Surrogate-model predictions

Crystal, Symmetry, Case, Functional, Remark, Result
rhombohedral LaAlO3, -, Mg on Al's site next to Sb on La's site, ML-predicted HSE06, -, binding energy of the neutral pair 3.08 eV
wurtzite BeO, P63mc, complex of a Lu_Be substitution and a Li interstitial, ML-estimated HSE06, -, binding energy with the Fermi level at the conduction band's bottom 1.62 eV
hexagonal La2O3, -, Sc on the La sublattice next to the F_i defect, ML-HSE06, -, binding energy (positive if they attract) (Fermi level at mid-gap) 0.33 eV
zinc-blende AlAs, -, Lu_Al substitutional defect in the first coordination shell of a vacancy left by a missing As atom, surrogate HSE06, shallow levels aren't counted, ε(+1/0) above the valence band maximum 1.18 eV